Learned estimates of DFT results for possibly hypothetical materials

When Va_Te in tetragonal Cu2ZnSiTe4 [I-42m] is calculated with ML-DD-RSH-CAM (remark: further charges may be stable), the transition level above valence band (0/-1) is 0.89 eV.
We ran ML-r2SCAN+rVV10 with HSE06 band edges on Sb(0001) on Sr-ended SrHfO3(010) (orthorhombic perovskite structure) and found that its electron barrier is 3.81 eV.
When BaSnO3/KNbO3 on LaAlO3(001) is calculated with an ML model of a dielectric-dependent hybrid + SOC (remark: this method failed a lab check), the hole barrier from the first layer into the second is -0.37 eV.
When orthorhombic Rb2Mg3Se4 [Ibam] is calculated with ML-HSE06, the estimated band gap is 3.64 eV.